Mg5In7Ga6Rh6 (R3)
functional: ML-r2SCAN
Drude plasma energy ħΩ_p: 3.28 eV

monoclinic intermetallic V2Mg6Pt (C2/m)
functional: ML-r2SCAN
Drude plasma energy ħΩ_p: 2.86 eV

monoclinic Ca16NiPd3N4 (calcium nickel palladium nitride) (C2/m)
functional: ML-r2SCAN+rVV10
Drude plasma energy ħΩ_p: 2.18 eV

hexagonal TmRu3B2 (thulium ruthenium boride) (P6/mmm)
functional: ML-r2SCAN
Drude plasma energy ħΩ_p: 4.55 eV

tetragonal TiY2SiN (P4/mmm)
functional: ML-r2SCAN
Drude plasma energy ħΩ_p: 2.70 eV

rhombohedral intermetallic LaEuZnAu (R3m)
functional: ML-r2SCAN
Drude plasma energy ħΩ_p: 2.71 eV

cubic intermetallic HfCoRhBi (F-43m)
functional: ML-r2SCAN
Drude plasma energy ħΩ_p: 2.51 eV

CaMn3ZnSn3Ru (I4mm)
functional: ML-r2SCAN
Drude plasma energy ħΩ_p: 2.51 eV

tetragonal intermetallic SrScZn6 (P4/mmm)
functional: ML-r2SCAN
Drude plasma energy ħΩ_p: 5.06 eV

orthorhombic RhIrO4 (rhodium iridium oxide) (Cmmm)
functional: ML-r2SCAN
Drude plasma energy ħΩ_p: 2.69 eV

hexagonal intermetallic Gd18TiZn2Pt3 (P63mc)
functional: ML-r2SCAN
Drude plasma energy ħΩ_p: 1.39 eV

tetragonal Pt6RuMnSc4Th6 (P4)
functional: ML-r2SCAN
Drude plasma energy ħΩ_p: 2.58 eV